# Predictions of a model fitted to DFT for known or invented materials (not first-principles results)

* amorphous In45Ga44Si11 oxide: ML-r2SCAN meta-GGA (remark: a learned potential made the glass) static relative permittivity 12.6
* non-crystalline hafnium lutetium silicon oxide (Hf0.72Lu0.19Si0.09O1.905): ML-r2SCAN meta-GGA (remark: a learned potential made the glass) static relative permittivity 16.6
* non-crystalline silicon lanthanum magnesium oxide (Si0.71La0.23Mg0.06O1.825): ML-r2SCAN meta-GGA (remark: a learned potential made the glass) static relative permittivity 8.3
* amorphous Ni60Ti40 oxide: ML-r2SCAN meta-GGA (remark: a learned potential made the glass) static relative permittivity 19.9
* non-crystalline zirconium yttrium germanium silicon oxide (Zr0.46Y0.34Ge0.1Si0.1O1.83): ML-r2SCAN meta-GGA (remark: a learned potential made the glass) static relative permittivity 18.1
* amorphous Lu67Ir33 oxide: ML-r2SCAN meta-GGA (remark: a learned potential made the glass) static relative permittivity 16.3
* non-crystalline zirconium aluminum strontium oxide (Zr0.69Al0.18Sr0.13O1.78): ML-r2SCAN meta-GGA (remark: a learned potential made the glass) static relative permittivity 19.2
* non-crystalline IGZO (In:Ga:Zn = 46:41:13): ML-r2SCAN meta-GGA (remark: a learned potential made the glass) static relative permittivity 14.0